Machine-learning estimates, not calculations

estimated r²SCAN+rVV10 gives LaPt2 (110) deposited on TmTl (100) an ideal work of separation of 3.3 J/m².
estimated r²SCAN+rVV10 gives V2GaC (0001) deposited on trigonal GeO2 (10-11) (remark: this method failed a lab check: work of separation) an ideal work of separation of 3.6 J/m².
estimated r²SCAN+rVV10 predicts that Co2FeAl (110) deposited on LiTl (110) has an ideal work of separation of 2 J/m².
estimated r²SCAN+rVV10 gives I4/mmm TiAl3(112) on Fddd TiSi2(010) an ideal work of separation of 2.8 J/m².